Estimates, from a fitted model

For each compound: ML-estimated melting point T_m [kelvins]; ML-estimated Debye temperature Θ_D [K]
Ta3La7O18, 2486 395
PbFe2Se3I, 1025 156
LuMn2, 1585 295
MnAlInTe4, 1106 182
Rb2SeBr6, 875 138
CeSc3, 1398 246
NaMgP, 1365 432
Er2Ag2S, 1608 235
PdAs, 993 240
CuTi1.4Sn0.6S4 (Fd-3m), 1236 320
Na8SnO6, 1362 465
Mn5P3, 1431 451
NaSi3, 936 442
Eu2CdPd2, 1180 180
Rb3GdCl6 (Fm-3m), 1041 168
Ti5Nb6O25, 1795 500
BaAl2SnS6, 1310 262
Pd3In2Se2, 1068 200
EuSn2, 1208 192
CeSn, 1753 210
Nb0.25W0.75, 3104 361
Dy3Tl6Te6PS3, 1046 143
Cd3Br2O2, 1143 198
SbBr5, 317 107